Output of a DFT surrogate for known or invented materials

According to ML-r²SCAN+rVV10 with HSE06 band edges, the orthorhombic HfGe$_{2}$(010)/SiC(111)B (F$\bar{4}$3m) interface (remark: this method failed a lab check) has a Schottky barrier Φ$_{n}$ of 0.38 eV.

According to ML-r²SCAN+rVV10 with HSE06 band edges, P-3m1 Sb2Te(0001) on Fm-3m SrPo(100) (remark: this method failed a lab check) has a Schottky barrier Φ$_{n}$ of 1.50 eV.

According to ML-r²SCAN+rVV10 with HSE06 band edges, the cubic Ag(111)/tetragonal Ga$_{2}$AsP(100) [zincblende (110)] interface (remark: this method failed a lab check) has a Schottky barrier Φ$_{n}$ of 1.15 eV.

At the ML-r²SCAN+rVV10 with HSE06 band edges level, the cubic CuS$_{2}$(110)/tetragonal SnO(001) interface (remark: this method failed a lab check) shows a Schottky barrier Φ$_{n}$ of 0.08 eV.